Machine-learning estimates, not calculations

When a silver dopant on a gallium site next to a vacant nitrogen site in wurtzite GaN (space group P6₃mc) is calculated with surrogate HSE06, the pairing energy for Ag_Ga⁰ + Va_N¹⁺ -> (Ag_Ga–Va_N)¹⁺ (energy released on pairing) is 2.57 eV.